According to ML-hybrid DFT (HSE06), AgCuCoF6 (P-31c, no. 163) has an estimated band gap of 1.97 eV.

At the ML-hybrid DFT (HSE06) level, Sb3SeS2Cl27 (Pmmn, no. 59) shows an estimated band gap of 2.87 eV.

At the ML-G0W0 with spin-orbit coupling level, KSi2N3 (Cmc21, no. 36) shows an estimated band gap of 5.88 eV.

At the ML-hybrid DFT (HSE06) level, Fe3Nb2Se8 (I4mm, no. 107) shows an estimated band gap of 0.00 eV.

According to ML-hybrid DFT (HSE06), NaGa4SnSb3 (P-43m) has an estimated band gap of 0.12 eV.

At the ML-G0W0 with spin-orbit coupling level, Ca2AuN (R-3m, no. 166) shows an estimated band gap of 0.95 eV.

At the ML-hybrid DFT (HSE06) level, Pu6Zr3Tl8TeSe16 (I4/mmm, no. 139) shows an estimated band gap of 0.32 eV.

According to ML-hybrid DFT (HSE06), Fe6WN2 (C2/m, no. 12) has an estimated band gap of 0.00 eV.

According to ML-hybrid DFT (HSE06), Ra4SnRu3O12 (R-3m) has an estimated band gap of 1.56 eV.

According to ML-hybrid DFT (HSE06), HgZnTiTe4 (I-4, no. 82) has an estimated band gap of 1.37 eV.

At the ML-GW (G0W0@r²SCAN) level, KNa2AgO2 (C2, no. 5) shows an estimated band gap of 3.50 eV.

According to ML-hybrid DFT (HSE06), LiMnP (P4/nmm, no. 129) has an estimated band gap of 1.52 eV.

According to ML-hybrid DFT (HSE06), SrCa3Ti4O12 (I4mm, no. 107) has an estimated band gap of 3.59 eV.

According to ML-hybrid DFT (HSE06), GdAB (R32, no. 155) has an estimated band gap of 7.02 eV.

At the ML-hybrid DFT (HSE06) level, Sr2GaAlS5 (Cmc21) shows an estimated band gap of 3.11 eV.

At the ML-hybrid DFT (HSE06) level, Rb6GaGe3HF22 (P21/m) shows an estimated band gap of 7.99 eV.

According to ML-hybrid DFT (HSE06), Cs7Cd3Br13 (I4/mcm) has an estimated band gap of 4.36 eV.

According to ML-hybrid DFT (HSE06), Mg2RuO4 (Fd-3m, no. 227) has an estimated band gap of 1.77 eV.

According to ML-hybrid DFT (HSE06), Bi2ZrO5 (Cmcm, no. 63) has an estimated band gap of 2.81 eV.

According to ML-QSGW, KSb3S6 (C2/c, no. 15) has an estimated band gap of 2.60 eV.

According to ML-hybrid DFT (HSE06), Sr2B6PbWO15 (P-1, no. 2) has an estimated band gap of 4.40 eV.

According to ML-hybrid DFT (HSE06), Cu2IrO4 (Fd-3m) has an estimated band gap of 0.12 eV.

According to ML-hybrid DFT (HSE06), Ag2HgSnSSe3 (Cm, no. 8) has an estimated band gap of 0.53 eV.

At the ML-hybrid DFT (HSE06) level, Sr4BiSb3At4O8 (P21/c) shows an estimated band gap of 2.49 eV.

At the ML-hybrid DFT (HSE06) level, RaSBr (C2/m, no. 12) shows an estimated band gap of 3.56 eV.

At the ML-hybrid DFT (HSE06) level, Na6PoO6 (R-3, no. 148) shows an estimated band gap of 2.73 eV.

At the ML-hybrid DFT (HSE06) level, SrScIn4O8 (R3m, no. 160) shows an estimated band gap of 0.00 eV.

At the ML-hybrid DFT (HSE06) level, Fr2LiMn(CN)6 (P-1, no. 2) shows an estimated band gap of 2.88 eV.

At the ML-hybrid DFT (HSE06) level, Rb13Ag2P5 (P63/mmc, no. 194) shows an estimated band gap of 0.87 eV.

According to ML-hybrid DFT (HSE06), Sr4YCoF14 (I41/amd, no. 141) has an estimated band gap of 3.94 eV.

According to ML-hybrid DFT (HSE06), Sb4Te2S (R-3m, no. 166) has an estimated band gap of 0.00 eV.

At the ML-hybrid DFT (HSE06) level, Sn2Ge3SiO12 (Cmm2, no. 35) shows an estimated band gap of 3.53 eV.